compound	space group	method	c-axis electron effective mass [m_e]
CeZrS4	P4/mmm	ML-r²SCAN	11
Na2Sr3Ca3PoS6	R-3m	ML-r²SCAN+rVV10	0.7
SrNi3(TiO3)4	R32	ML-r²SCAN+U	4
Sr2B7H16Cl2O6	P2/c	ML-r²SCAN+rVV10	0.9
Li2Tb2AsO6	Fddd	ML-r²SCAN	1.9
SrZn3Br4F4	R-3	ML-r²SCAN	0.4
Na3La2(BS3)3	Amm2	ML-r²SCAN	1.8
AgSAt	R-3m	ML-r²SCAN+rVV10	0.4